A machine-learned model estimated all of the following values to approximate the stated functional; they are not calculations or measurements. Some random noise has been added.

With ML-estimated r2SCAN+rVV10, the separation energy per unit area (after relaxation, impurity kept on the side that minimizes the energy) for the zinc (0001)/Al-terminated Ti2AlC (0001) boundary decorated with C at a coverage of 1/3 ML (remark: this method has passed no lab check, and failed one on pairs that react) is 1.0 J m⁻².
Next is an overlayer of rhenium (0001) on rutile-type titanium dioxide (101) with 1.3e15 atoms/cm² of B at the buried interface (remark: not checked against measurements), where ML-estimated r2SCAN puts the interfacial work of separation at about 1.4 J m⁻².
The interfacial work of separation (both surfaces relaxed, impurity retained by the one that binds it more strongly) that ML-estimated r2SCAN assigns to an overlayer of iridium (111) on zinc oxide (10-10) with H at a dose of 4.0e14 cm^-2 at the buried interface (remark: not checked against measurements) is 1.3 J m⁻².
The ML-estimated HSE06 value of the pairing energy for neutral defects (positive = bound) for Pd on C's site next to Y on C's site in C (Fd-3m) is 2.11 eV.
The ML-estimated r2SCAN result for the energy of segregation (dopant at the optimal interface site minus dopant in the semiconductor) of substitutional Ge on the Si site at the interface of V3Sn on silicon (110) (remark: an idealized interface) is about -0.09 eV.
This section concerns the nickel monoaluminide (110)-on-TiO2-terminated strontium titanate (001) interface carrying 5.5 S atoms per square nanometre (remark: not checked against measurements), whose work of adhesion (energy per area to part the interface into relaxed surfaces, leaving the impurity where the energy is lower) in ML-estimated r2SCAN is 0.1 J m⁻².
For molybdenum disilicide (110) coated with zinc (0001), with F at a coverage of 2/3 ML at the boundary (remark: this method has passed no lab check, and failed one on pairs that react), ML-estimated r2SCAN+rVV10 gives the relaxed adhesion energy (work per area to split the interface, minimized over which surface keeps the impurity) as 1.2 J m⁻².
This section concerns a single Mn interstitial at the interface between AgZn and silicon (111) (remark: an idealized interface), whose bulk-to-interface transfer energy (dopant energy at the best interface site minus that in the semiconductor) in ML-estimated r2SCAN is -1.06 eV.
The ML-estimated HSE06 functional places the binding energy of the complex (neutral pair from neutral constituents, isolated defects minus complex) for a C atom occupying an O lattice site complexed with interstitial W in fluorite ceria at about 3.4 eV.
With exchange and correlation described by ML-estimated HSE06, the binding energy for neutral pair from neutral constituents (positive if bound) for the (Mnᵢ–Bi_O) defect complex in zircon-type HfSiO₄ is 3.3 eV.
